ML-r²SCAN+rVV10 with HSE06 band edges gives the Pnma NaMgF₃(101)/Fm3̄m CaS(100) heterointerface, fit 2 a valence band offset of the film with respect to the substrate of -4.8 eV.
ML-r²SCAN+rVV10 with HSE06 band edges gives the R3̄c NdAlO₃(101̄4)/R3̄m Ba₂NF(101̄4) heterointerface (remark: 4f levels left out) a valence band offset of the film with respect to the substrate of -3.2 eV.